Machine-learning estimates, not calculations

| formula | space group | case | theory | migration barrier [eV] |
|---|---|---|---|---|
| cubic BN | F-43m | v_B-mediated Sr_B diffusion, zinc-blende, net charge -4 | ML-estimated r2SCAN | 3.67 |
| GaSb | F-43m | Se migration by the interstitial mechanism, zinc-blende, charge 0 | ML-estimated HSE06 | 0.95 |